# Values estimated by a neural network for possibly hypothetical materials

With ML-r²SCAN+rVV10 with HSE06 band edges, we obtain for a film of Ti(0001) on NaCl(100) (remark: this method failed a lab check) a hole barrier height of 5.66 eV. With ML-r²SCAN+rVV10 with HSE06 band edges, we obtain for P63/mmc Ti2GaC(0001) on P21/m V2O5(001) (remark: this method failed a lab check) a hole barrier height of 2.56 eV. Calculations on a film of NbAu₂(101̄1) on GeS(001) with ML-r²SCAN+rVV10 with HSE06 band edges (remark: this method failed a lab check) yield a hole barrier height of 0.65 eV. Calculations on a film of CuAu(110) on SrTiO₃(110) with ML-r²SCAN+rVV10 with HSE06 band edges (remark: this method failed a lab check) yield a hole barrier height of 3.04 eV. With ML-r²SCAN+rVV10 with HSE06 band edges, we obtain for a film of TbAs(100) on La₂SiO₅(010) (remark: this method failed a lab check; 4f levels left out) a hole barrier height of 3.96 eV. With ML-r²SCAN+rVV10 with HSE06 band edges, we obtain for a film of Mo₃Ge(111) on MgAl₂O₄(111) (remark: this method failed a lab check) a hole barrier height of 4.54 eV. Calculations on a film of Ti₉Se₂(010) on CdZnTe₂(001) [zincblende (100)], coincidence cell 4 with ML-r²SCAN+rVV10 with HSE06 band edges (remark: this method failed a lab check) yield a hole barrier height of 0.97 eV. Calculations on a film of ZrTe₂(0001) on orthorhombic MgTiO₃(001) with ML-r²SCAN+rVV10 with HSE06 band edges (remark: this method failed a lab check) yield a hole barrier height of 2.29 eV.